Crystal  Theory  Estimated band gap of Al₀.₅₆₂₅Ga₀.₄₃₇₅As₀.₃₁₂₅Sb₀.₆₈₇₅ [eV]
Al0.5625Ga0.4375As0.3125Sb0.6875/GaP0.3125Sb0.6875 on InAs(001)  ML-HSE06+SOC  1.2